Estimated by a model fitted to DFT

crystal  functional  remark  work of separation [J/m2]
Cmcm SrSn(111) on Pnma YScO3(100)  ML-estimated r²SCAN+rVV10  this method failed a lab check: work of separation  1.14
orthorhombic PtSi(011) grown on hexagonal WN(10-10)  ML-estimated r²SCAN+rVV10  -  1.5
cubic Cu(100) grown on rhombohedral B<sub>6</sub>O(01-12)  ML-estimated r²SCAN+rVV10  this method failed a lab check: work of separation  2.92
monoclinic Ta<sub>6</sub>S(001) grown on cubic La(111)  ML-estimated r²SCAN+rVV10  -  3.2
tetragonal NbGa<sub>3</sub>(101) grown on hexagonal PbI<sub>2</sub>(0001)  ML-estimated r²SCAN+rVV10  this method failed a lab check: work of separation  0.47
cubic HoAs(100) grown on rhombohedral NiS(11-20)  ML-estimated r²SCAN+rVV10  -  1.43
SrWO4(112) on BaSnF6(10-10)  ML-estimated r²SCAN+rVV10  -  0.66
trigonal CaI<sub>2</sub>(0001) grown on orthorhombic ScAlN<sub>2</sub>(100) [wurtzite (11-20)]  ML-estimated r²SCAN+rVV10  -  0.37
tetragonal MoSi<sub>2</sub>(001) grown on cubic ErSb(100)  ML-estimated r²SCAN+rVV10  -  1.59
cubic Co<sub>2</sub>FeAl(111) grown on cubic ThO<sub>2</sub>(111)  ML-estimated r²SCAN+rVV10  this method failed a lab check: work of separation  2.23
Ta(110) on an OsB<sub>2</sub>(110) substrate  ML-estimated r²SCAN+rVV10  this method has passed no lab check, and failed one on pairs that react  5.38
tetragonal W<sub>2</sub>B(101) grown on cubic Pd(100)  ML-estimated r²SCAN+rVV10  -  5.14
rhombohedral PdCoO<sub>2</sub>(01-15) grown on monoclinic CoGe(110)  ML-estimated r²SCAN+rVV10  -  2.86
rhombohedral PtCoO<sub>2</sub>(01-12) grown on monoclinic NbAs<sub>2</sub>(20-1)  ML-estimated r²SCAN+rVV10  -  1.83
Cmcm YGe3(001) on Fm-3m MgO(100)  ML-estimated r²SCAN+rVV10  this method failed a lab check: work of separation  0.72
Cmcm ScGe(111) on Pnma Sr2Sn(100)  ML-estimated r²SCAN+rVV10  this method failed a lab check: work of separation  0.99
cubic TiRe(100) grown on cubic CoGa(110)  ML-estimated r²SCAN+rVV10  -  4.33
cubic Fe(110) grown on cubic LaRu<sub>2</sub>(110)  ML-estimated r²SCAN+rVV10  -  3.88
Zr(0001) on V-ended SrVO3(001) (cubic perovskite structure)  ML-estimated r²SCAN+rVV10  this method has passed no lab check, and failed one on pairs that react  3.63
cubic Ag(111) grown on cubic ZrRu(111)  ML-estimated r²SCAN+rVV10  -  2.74
Fm-3m HfC(100) on Pbcn CaNb2O6(010)  ML-estimated r²SCAN+rVV10  this method failed a lab check: work of separation  1.32
orthorhombic HfGe<sub>2</sub>(010) grown on rhombohedral MgPdF<sub>6</sub>(01-12)  ML-estimated r²SCAN+rVV10  this method failed a lab check: work of separation  4.68
cubic TiRe(100) grown on tetragonal Hf<sub>3</sub>Ge<sub>2</sub>(110)  ML-estimated r²SCAN+rVV10  -  5.41
tetragonal Mo<sub>3</sub>B<sub>2</sub>(100) grown on cubic TaC(100)  ML-estimated r²SCAN+rVV10  -  4.01
V(110) on a MoSi<sub>2</sub>(001) substrate  ML-estimated r²SCAN+rVV10  this method has passed no lab check, and failed one on pairs that react  4.83
Sb(0001) on a MoB(112) substrate  ML-estimated r²SCAN+rVV10  this method has passed no lab check, and failed one on pairs that react  1.25
hexagonal AuSn(0001) grown on cubic TbZn(111)  ML-estimated r²SCAN+rVV10  -  3.1
orthorhombic TiGe<sub>2</sub>(111) grown on hexagonal WC(10-10)  ML-estimated r²SCAN+rVV10  -  2.74
F-43m CdSe(100) on P-3m1 BaMg2P2(10-11)  ML-estimated r²SCAN+rVV10  -  0.95
orthorhombic Ni<sub>2</sub>Si(001) grown on cubic LaNi<sub>2</sub>(110)  ML-estimated r²SCAN+rVV10  -  4.01
cubic Li(110) grown on hexagonal VB<sub>2</sub>(10-12)  ML-estimated r²SCAN+rVV10  -  2.76
I4/mmm Ba2ZnN2(001) on P4/nmm LaSF(001)  ML-estimated r²SCAN+rVV10  -  0.78